Machine-learning estimates for known or invented materials.

Q: What does ML-DFT-r2SCAN give for CaGa₂O₄ (Cm)?
A: The average elastic wave velocity v_m is 3.41 km s⁻¹.

Q: What does ML-DFT-r2SCAN give for a neutral vacant oxygen site in Cu₃Sc₂GaO₆ (P6₃22)?
A: The change in net spin moment caused by a single vacancy is -0.001 Bohr magnetons.

Q: What does ML-DFT-r2SCAN give for La₇ScGa₁₅Co₂Bi₇ (P2₁/m)?
A: The R(650 nm) is 56.0 %.

Task: estimate the ML-r2SCAN+rVV10 result for AsSi (P1̄).
Answer: F_vib(298 K) 5 meV/atom

Task: estimate the ML-r2SCAN+U result for CdNiP₂O₇ (P1).
Answer: energy of the next same-spin conduction band above the lowest conduction band 0.07 eV

Task: estimate the ML-DFT-r2SCAN result for SrPrHf₅Co₄Sb₃P₄ (Pm).
Answer: largest principal value of ω_p 2.07 eV

Task: estimate the ML-DFT-r2SCAN result for LiYAl₃Si₂PdPt (I4̄m2).
Answer: largest principal value of ω_p 4.81 eV

Task: estimate the ML-DFT-r2SCAN result for YAg₂Zn₂ (Pmn2₁).
Answer: imaginary relative permittivity (2nk) at 633 nm 13.7

Q: What does ML-DFT-r2SCAN give for Au₂IrO₃ (Pm)?
A: The magnetic moment is 0.001 Bohr magnetons per atom.

Q: What does ML-DFT-r2SCAN give for TiNbVHf (F4̄3m)?
A: The interband contribution to ε_2 at 3 eV is 17.0.

Q: What does ML-DFT-r2SCAN give for SrMg₃Ag₉ (C2/m)?
A: The interband contribution to ε_2 at 0.5 eV is 121.

Q: What does ML-r2SCAN+U shifted to the HSE06 gap give for Ti₂Mn₂SiSnO₁₀ (P1̄)?
A: The estimated absorption onset relative to the band gap is 0.109 eV.

Q: What does ML-DFT-r2SCAN give for BaPdAuSb₂ (I4̄m2)?
A: The crystal binding energy relative to isolated atoms is 3.73 eV/atom.

Task: estimate the ML-r2SCAN shifted to the HSE06 gap result for CaPtBr₆ (P3̄1c).
Answer: 589 nm absorption coefficient due to k-conserving transitions 0.0 per μm

Task: estimate the ML-DFT-r2SCAN result for LiFeGeW₂O₁₀ (P2/c).
Answer: maximum polar LO phonon wavenumber 926 cm⁻¹

Task: estimate the ML-DFT-r2SCAN result for RuNiBi (F4̄3m).
Answer: CIELAB lightness L* 78.5

Task: estimate the ML-DFT-r2SCAN result for Zr₇Nb₂₁GaIrO₁₁ (P3m1).
Answer: ZPVE 45.2 meV/atom

Q: What does ML-DFT-r2SCAN give for Pb (P6/mmm)?
A: The R(633 nm) is 72.3 %.

Q: What does ML-DFT-r2SCAN give for Sr₂PtAs₃Ge₄ (I4mm)?
A: The R(550 nm) is 49.9 %.

Task: estimate the ML-DFT-r2SCAN result for Zr₁₇Al₆Zn₃In₂N₇ (R3m).
Answer: crystal binding energy relative to isolated atoms 5.66 eV/atom

Q: What does ML-r2SCAN shifted to the HSE06 gap give for Rb₃SeF₈ (I4̄2m)?
A: The ordinary index n_o at 589 nm (E ⊥ c) is 1.58.

Task: estimate the ML-r2SCAN+rVV10 result for Bi₂OSeBr₂ (Pm).
Answer: E(VB) − E(VB−1) 0.139 eV

Q: What does ML-DFT-r2SCAN give for Ba₂PtAu₃Sb₄ (P4̄m2)?
A: The imaginary relative permittivity (2nk) at 633 nm is 14.8.

Task: estimate the ML-DFT-r2SCAN result for HgSe₂S₄ (001) (C2).
Answer: mean in-plane tensile surface stress 0.10 N/m

Q: What does ML-DFT-r2SCAN give for Y₂In₃Ga₂ (Cmmm)?
A: The percentage of solar radiation absorbed by an opaque slab is 34.9 %.

Task: estimate the ML-DFT-r2SCAN result for Ba₂Al₇Sn (P4̄m2).
Answer: v_F,rms 8.6 ×10⁵ m/s

Q: What does ML-DFT-r2SCAN give for TeSeO (P1̄) (at 300 K)?
A: The percentage of the inverse lifetime of heat-carrying phonons due to four-phonon collisions is 11.1.

Q: What does ML-HSE06, of the electrons alone, at long wavelengths give for Na₃ScSi₂W₂O₁₃ (P4̄)?
A: The birefringence is 0.042.

Q: What does ML-r2SCAN+rVV10 give for W₃H₆N₈ (I4/mcm)?
A: The E(VB) − E(VB−1) is 0.049 eV.

Task: estimate the ML-r2SCAN+U result for Ni3Fe2Ge3O12 (Ia-3d) (at 300 K).
Answer: constant-volume volumetric heat capacity ρc_v 3.00 MJ/(m³ K)

Q: What does ML-DFT-r2SCAN give for Nb₁₄MoIr (P4/mmm)?
A: The width of the energy range where the principal components of Re ε differ in sign is 0.000 eV.

Task: estimate the ML-r2SCAN+rVV10 shifted to the HSE06 gap result for Rb₂AuSe₃ (P1̄).
Answer: static electronic birefringence 0.97